Formula & Symmetry & System & Functional & Remark & Result \\
\hline
BaCuLa4O8 & Pmc21 & - & ML-r²SCAN & - & electronic permittivity by r2SCAN 4.64 \\
ScN & Fm-3m & O-for-N substitution (ON) & ML-DD-RSH-CAM & further charges may be stable & transition level above valence band (+1/0) 0.94 eV \\
CuPd (110)–V-terminated V3Si (001) interface & - & - & ML-r²SCAN+rVV10 & this method failed a lab check & work of separation 4.09 J/m² \\
(110) CoAl6 surface & Cmcm & - & ML-r²SCAN & - & surface energy 1.12 J/m2 \\
P213 RhSi(110) on R-3m TlBiTe2(10-14) & - & - & ML-r²SCAN+rVV10 with HSE06 band edges & this method failed a lab check & electron barrier -0.30 eV \\
Ge3BiSe5I5 & P21/c & - & ML-r²SCAN+D4 & - & formation energy -0.35 eV/atom \\
Gd2ZnBi4 & P-4m2 & - & ML-r²SCAN+rVV10 & - & formation energy -0.61 eV/atom \\
non-crystalline Al–Mg–Y–O–N (30.2 at.% Al, 9.3 at.% Mg, 4.9 at.% Y, 42.8 at.% O and 12.8 at.% N) & - & - & ML-r²SCAN with HSE06's shift & a learned potential made the glass; this method failed a lab check & predicted Tauc gap 4.45 eV \\
Pb(111) on MgGa2O4(001) (spinel structure) & - & - & ML-r²SCAN+rVV10 with HSE06 band edges & - & electron barrier 1.31 eV \\
Ta2Zn2Sn7S12 & P-43m & interstitial Sn & ML-HSE & further charges may be stable & transition level above valence band (+1/0) 0.92 eV \\
La5TiCrCo & F-43m & - & ML-r²SCAN & - & predicted band gap 0.00 eV \\
(22-3) ordered Cs0.5K3.5Ni3F10 surface & C2/m & - & ML-r²SCAN+U+rVV10 & - & surface energy 0.57 J/m2 \\
chalcopyrite-type ZnSnSb2 (110) with a hexagonal Hf (10-11) overlayer & - & - & ML-r²SCAN+rVV10 with HSE06 band edges & this method failed a lab check & electron barrier 0.21 eV \\
In0.0625Al0.75Ga0.1875As0.5625P0.4375/In0.1875Ga0.8125As0.875P0.125 on AlP(110) & - & - & ML-HSE06+SOC & this method failed a lab check & electron barrier from the first layer into the second 0.11 eV \\
ScCoCu & Cmcm & - & ML-r²SCAN & - & plasma frequency 3.43 eV \\
(10-11) Y2Mo17 surface & R-3m & - & ML-r²SCAN & - & surface energy 2.71 J/m2 \\
Ca2Te3O8 & P-1 & - & ML-HSE & - & predicted band gap 4.41 eV \\
crystalline Nb3TaC4/amorphous HfSiO4 & - & - & ML-r²SCAN & a learned potential made the glass & unrelaxed work of separation 1.09 J/m² \\
Ti & Pm-3n & dilute W solute & ML-r²SCAN & - & heat of solution from its element 0.47 eV \\
Ni3Si contact on O-terminated diamond (001) & - & - & ML-r²SCAN with HSE06 band edges & this method failed a lab check & electron barrier 3.31 eV \\
HfRu on Si(001), with segregated Sc & - & - & ML-r²SCAN with HSE06 band edges & this method failed a lab check & electron barrier 0.34 eV \\
KRu4Sb12 & Fmm2 & - & ML-r²SCAN & - & plasma frequency 1.48 eV \\
Ru alloyed with I (T = 500 K) & - & - & ML-r²SCAN & - & free energy of segregation to grain boundaries -1.46 eV \\
Hf4Nb8Cu3Sb12 & C2/m & - & ML-r²SCAN+rVV10 & - & shear modulus 70 GPa \\
ZnIn3Ga4Co4Cu4 & P4mm & - & ML-HSE & - & predicted band gap 0.00 eV \\
cubic AlP (110) covered by orthorhombic CaZrO3 (100) & - & - & ML-r²SCAN+rVV10 with HSE06 band edges & - & valence offset (film less substrate) -2.80 eV \\
LuAl7Si16O40(O2)4 & P1 & - & ML-r²SCAN+rVV10 & - & bulk modulus 60 GPa \\
Si2ON2 & Cmc21 & N vacancy & ML-DD-RSH-CAM & further charges may be stable & transition level above valence band (+1/0) 4.02 eV \\
Rb4PtO4 & P-1 & native O interstitial (O_i) & ML-r²SCAN with HSE06 band edges & further charges may be stable & transition level above valence band (0/-1) 1.27 eV \\
Ag9AlS6 & P1 & - & ML-r²SCAN & - & static dielectric constant 16.0 \\
trigonal PtSe2 (0001)/antifluorite Ir2P (100) & - & - & ML-r²SCAN+rVV10 & this method failed a lab check & work of separation 2.32 J/m² \\
In0.0625Al0.3125Ga0.625As/InxGa1−xAs (x = 0.1875) on In0.25Al0.75As(001) & - & - & ML-HSE06+SOC & this method failed a lab check & electron barrier from the first layer into the second -0.38 eV \\